Surrogate-model predictions

When interstitial C in the -2 charge state in rock-salt MgO is calculated with ML-estimated r2SCAN, the migration barrier is 2.24 eV. When Fe migration by the interstitial mechanism in C [Fd-3m] (diamond-cubic, charge +2) is calculated with ML-HSE06, the diffusion barrier is 1.99 eV. We ran ML-r2SCAN on Al migration by the interstitial mechanism in Si [Fd-3m] (diamond-cubic, charge 0) and found that its hopping barrier for long-range diffusion is 1.36 eV. We ran ML-HSE06 on F on O moving with a neighbouring V_O with charge -1 in BeO (wurtzite) and found that its long-range migration barrier is 5.26 eV. When La_Si bound to a nearest-neighbour Si vacancy in the +1 charge state in 4H-SiC is calculated with ML-predicted HSE06, the kinetic barrier to long-range diffusion is 6.32 eV. When Ti(i) in the +4 charge state in InGaAs2 (ordered zinc-blende) is calculated with surrogate r2SCAN, the migration enthalpy is 1.5 eV. We ran estimated r2SCAN on interstitial Hf atoms carrying total charge +2 in WSe2 (bulk 2H) and found that its migration barrier is 1.7 eV. We ran ML-r2SCAN on mobile interstitial Mn [+1] in θ-Al2O3 and found that its rate-limiting migration barrier is 0.35 eV.